A fitted model's guesses for possibly hypothetical materials

Calculations on the interchange of one Ir atom and one Hf atom in HfIr$_3$ (space group P6$_3$/mmc, no. 194) (charge: 0) with ML-DFT-r2SCAN yield a swap energy ΔE$_{swap}$ for two nearby atoms of 3.04 eV.
Calculations on Y and Se on each other's sites in La3Y5Se8 (space group R-3m) (charge: 0) with ML-r2SCAN+rVV10 yield a swap energy ΔE$_{swap}$ for two nearby atoms of 6.51 eV.
With ML-DFT-r2SCAN, we obtain for the interchange of one Ag atom and one Si atom in Ag$_6$SiO$_4$(SeO$_4$) (space group I4$_1$/amd, no. 141) (charge: 0) a swap energy ΔE$_{swap}$ for two nearby atoms of 5.61 eV.
Calculations on Pd and Ir on each other's sites in SrCa2Pd2Ir7 (space group R-3m) (charge: 0) with ML-DFT-r2SCAN yield a swap energy ΔE$_{swap}$ for two nearby atoms of -0.03 eV.
With ML-DFT-r2SCAN, we obtain for the interchange of one Cu atom and one In atom in A-site-ordered spinel CuInCr$_4$Se$_8$ (charge: 0) a swap energy ΔE$_{swap}$ for two nearby atoms of 0.62 eV.
Calculations on the interchange of one Ir atom and one Ta atom in K$_7$SmIrTa$_7$O$_{24}$ (space group P1, no. 1) (charge: 0) with ML-DFT-r2SCAN yield a swap energy ΔE$_{swap}$ for two nearby atoms of 0.19 eV.
With ML-DFT-r2SCAN, we obtain for the interchange of one Ge atom and one O atom in CuGe$_3$SO$_4$ (space group Fd$\bar{3}$m, no. 227) (charge: 0) a swap energy ΔE$_{swap}$ for two nearby atoms of 3.78 eV.
With ML-DFT-r2SCAN, we obtain for Ca and Au on each other's sites in CaAu4P2 (space group P42/mnm) (charge: 0) a swap energy ΔE$_{swap}$ for two nearby atoms of 1.99 eV.
With ML-r2SCAN+rVV10, we obtain for the interchange of one N atom and one O atom in Ge$_4$H$_4$O$_2$N$_2$ (space group P$\bar{1}$, no. 2) (charge: 0) a swap energy ΔE$_{swap}$ for two nearby atoms of 1.05 eV.
Calculations on the interchange of one Sn atom and one Si atom in Er$_2$SnSi$_3$ (space group P6$_3$/mmc, no. 194) (charge: 0) with ML-DFT-r2SCAN yield a swap energy ΔE$_{swap}$ for two nearby atoms of 0.59 eV.
Calculations on Al and Cu on each other's sites in Al3Zn3Cu8 (space group P-3) (charge: 0) with ML-DFT-r2SCAN yield a swap energy ΔE$_{swap}$ for two nearby atoms of 0.25 eV.
With ML-DFT-r2SCAN, we obtain for the interchange of one Ga atom and one Au atom in SrAuGa$_3$ (space group Cmcm, no. 63) (charge: 0) a swap energy ΔE$_{swap}$ for two nearby atoms of 0.23 eV.
Calculations on the interchange of one Au atom and one Ge atom in Sr$_2$AuGe$_3$ (space group Fmmm, no. 69) (charge: 0) with ML-DFT-r2SCAN yield a swap energy ΔE$_{swap}$ for two nearby atoms of 0.62 eV.
Calculations on the interchange of one Sr atom and one C atom in SrCO$_3$·H$_2$O (space group Cmcm, no. 63) (charge: 0) with ML-DFT-r2SCAN yield a swap energy ΔE$_{swap}$ for two nearby atoms of 5.70 eV.
Calculations on S and Zr on each other's sites in Na2ZrS3 (space group C2/m) (charge: 0) with ML-r2SCAN+rVV10 yield a swap energy ΔE$_{swap}$ for two nearby atoms of 6.72 eV.
Calculations on the interchange of one Nb atom and one Si atom in Ti$_3$Nb$_3$Si$_4$ (space group Amm2, no. 38) (charge: 0) with ML-DFT-r2SCAN yield a swap energy ΔE$_{swap}$ for two nearby atoms of 3.83 eV.